These calculated values have been blurred a little, so none is exact

approximate DFT-HSE06 run on wurtzite AlN (space group P63mc), Li on Al's site next to Mg on Al's site finished: binding energy (positive if they attract) (between neutral defects) = -0.14 eV
approximate DFT-HSE06 run on alpha-Ge, Ga–O defect pair (Ga_Ge–O_i) (remark: at or just beyond a band edge in HSE06) finished: transition level above valence band (+1/-1) = -0.13 eV